Machine-learned estimates follow: all values approximate what the named method would give, and none is a calculation or measurement. Some random noise has been added.

The surrogate r2SCAN+rVV10 data give the film-substrate work of separation (including relaxation, with the impurity remaining on the surface where it is more stable) for the Ni(001)/TiN(001) (rock salt structure) interface after the addition of 2.5 atoms of O per square nanometre (remark: this method has passed no lab check, and failed one on pairs that react) as 2.28 J/m^2.
With the surrogate DFT-r2SCAN functional, the work of separation after relaxation for the Bi(0001)/Nb₂O₅(111) (B-type pentoxide structure) boundary decorated with 12.9 C atoms per square nanometre (remark: not checked against measurements) works out to 0.0 J/m^2.
At the surrogate DFT-HSE06 level, the binding energy (positive if they attract) (between neutral defects) for interstitial S next to interstitial Zn in α-Al2O3 (R-3c) is 3.3 eV.
For a single Al atom replacing W paired with a single W vacancy at nearest-neighbour distance in 1L WS₂, we find the surrogate DFT-HSE06 pair binding energy (energy of the isolated neutral defects minus that of the neutral pair) to be 0.38 eV.
If surrogate DFT-HSE06 is used for a defect pair of a vacant O site and Ta substituting for Y (VO–TaY) in cubic Y2O3 (#206), the resulting binding energy (positive if they attract) (between neutral defects) is -0.3 eV.
Estimated segregation energy (minimum dopant energy over interface sites minus its energy within the semiconductor) for substitutional N on the Si site where Lu meets Si(100) (remark: an idealized interface) (surrogate DFT-r2SCAN): about -3.5 eV.
The surrogate DFT-r2SCAN data give the relaxed film-substrate work of separation for Bi(0001)/YOF(0001) (rhombohedral oxyfluoride structure) with Al at 10.7 atoms per nm² between film and substrate (remark: not checked against measurements) as about 0.32 J/m^2.
Surrogate DFT-r2SCAN puts the work of separation for La(111) on Al-terminated Ti₃AlC₂(0001) (312 MAX structure) with a sheet density of 7.6e14 Cl atoms per cm² where the two meet (remark: not checked against measurements) at about 0.6 J/m^2.
At the surrogate DFT-HSE06 level, the binding energy (positive if they attract) (between neutral defects) for a pair made of H at an interstitial site and Nb at an interstitial site in silicon is about 1.77 eV.
Note on a pair made of interstitial Cr and C replacing S in 2H-WS2 (P63/mmc, hexagonal): E_bind (neutral pair from neutral constituents, positive means attraction) with surrogate DFT-HSE06 is 3.8 eV.
With the surrogate DFT-HSE06 functional, the binding energy (positive means attraction) for neutral defects for the manganese–selenium complex (Mn_i–Se_Si) in diamond cubic Si (Fd-3m, No. 227) works out to 0.81 eV.
Question: For the H_i defect at the SiGe(100) face beneath a layer of VSi₂ (CrSi2 type) (remark: an idealized interface), what is the interfacial segregation energy in surrogate DFT-r2SCAN? Answer: -1.9 eV.
At the surrogate DFT-HSE06 level, the binding energy E_b for neutral pair from neutral constituents (energy released on pairing) for a complex of Ta in an interstitial position and a C substitutional on As in zincblende gallium arsenide is 1.7 eV.
In the surrogate DFT-HSE06 description of Au on Si's site next to interstitial O in diamond cubic Si (Fd-3m), the binding energy (positive if they attract) (between neutral defects) is 0.45 eV.
Surrogate r2SCAN+rVV10 | SnO₂(110) (rutile structure) coated with Ni(111), with 1/4 ML of H at the boundary (remark: this method failed a lab check: a work of adhesion's change between two substrates) | separation energy per unit area (after relaxation, impurity kept on the side that minimizes the energy) | about 1.4 J/m^2
For $\mathrm{C_{O}}$–$\mathrm{S_{O}}$ in wurtzite beryllium monoxide, surrogate DFT-HSE06 gives the E$_{b}$ for neutral pair from neutral constituents (isolated defects minus complex) as 1.6 eV.
The segregation energy (energy change on moving the dopant from inside the semiconductor to its most stable interface site) for Ag at an interstitial site at an interface site in the Ta/Ge(111) stack (remark: an idealized interface), according to surrogate DFT-r2SCAN, is -1.1 eV.
Surrogate DFT-r2SCAN puts the best-site segregation energy for an extra vanadium atom between lattice sites at the interface that Si(100) forms with LaB₆ (remark: an idealized interface) at about -1.63 eV.
